These calculated values have been blurred a little, so none is exact

Task: estimate the approximate HSE06 result for Hf-site La (La_{Hf}) in baddeleyite-type hafnium(IV) oxide.
Answer: (0/-1) defect level above the top of the valence band 1.59 eV

Task: estimate the approximate HSE06 result for the complex formed by Al-site Y and a N vacancy (Y_{Al}–V_{N}) in AlN (aluminium nitride) (remark: at or just beyond a band edge in HSE06).
Answer: (-2/-3) defect level above the top of the valence band 5.52 eV

Q: What does approximate HSE06 give for the complex formed by Sn-site Al and Sn-site Zn (Al_{Sn}–Zn_{Sn}) in rutile tin(IV) oxide [P4₂/mnm] (remark: the host may rearrange around Al_Sn–Zn_Sn(0); the host may rearrange around Al_Sn–Zn_Sn(-1))?
A: The (0/-1) defect level above the top of the valence band is 0.32 eV.

Q: What does approximate HSE06 give for Li on Zn's site next to interstitial F in InGaZnO4 [P2/m] (an ordered alloy) (remark: Li_Zn–F_i(0) can rearrange into a lower defect; Li_Zn–F_i can rearrange into a lower defect)?
A: The (0/-1) defect level above the top of the valence band is 1.31 eV.